* Mn2CuF6 [P42/mnm, No. 136]: ML-r2SCAN+U energy offset ΔE to the next same-spin valence band 0.006 eV
* Na3Gd2PuP6 [C2/m, No. 12]: ML-r2SCAN meta-GGA energy offset ΔE to the next same-spin valence band 0.069 eV
* K2MnBr6 [P21/c, No. 14]: ML-r2SCAN+U+rVV10 energy offset ΔE to the next same-spin valence band 0.001 eV
* Ca4Co5Te3O18 [C2/c, No. 15]: ML-r2SCAN+U energy offset ΔE to the next same-spin valence band 0.006 eV